A fitted model's guesses (not calculations)

ML-r2SCAN meta-GGA predicts that TmZr7B8 [P-4m2] has a resistivity ρ at 300 K of 35.5 μΩ cm.